Please note that all values here are machine-learned estimates of the indicated method's results, not actual calculations or measurements. Some random noise has been added.

Q: What is the surrogate HSE06 binding energy (positive if they attract) (between neutral defects) for the Fe_i-Al_i complex in germanium? A: 1.95 eV.
The table lists the surrogate HSE06 pair binding energy for neutral pair from neutral constituents (positive means attraction) for the gallium-yttrium pair (Ga<sub>Si</sub>–Y<sub>Ge</sub>) in zinc blende SiGe (alloy in an ordered configuration) as 1.13 eV.
The entry for an antimony–tellurium defect pair (SbSi–TeSi) in Si-I records the surrogate HSE06 complex binding energy for neutral defects (isolated defects minus complex) as about 0.1 eV.
As for Sb on Ge's site next to Sc on Si's site in zinc-blende SiGe (F-43m, an ordered alloy), the binding energy E<sub>b</sub> (neutral pair from neutral constituents, energy released on pairing) with surrogate HSE06 comes out at about 1.68 eV.
What does surrogate HSE06 give for the complex binding energy for neutral pair from neutral constituents (energy cost of separating the pair) of the nickel–fluorine complex (Ni_i–F_Ge) in zinc blende Si0.5Ge0.5 (chemically ordered alloy)? about 2.48 eV.
